# Output of a DFT surrogate for known or invented materials

According to ML-r2SCAN, Hf5Al6TlIr4Os2 (Pmmm) has a plasma frequency of 3.0 eV. At the ML-r2SCAN level, Mo₃SC (Pnma) shows a plasma frequency of 4.0 eV.